{"formula": "Al15Zn6CuGe4", "sg": "R3m, No. 160", "xc": "ML-DFT-r2SCAN", "elastic constant (C44) [GPa]": 36}
{"formula": "Cs3LiCu2MgTe4", "sg": "P21", "xc": "ML-DFT-r2SCAN", "largest shear thickness coupling k2 [%]": 1}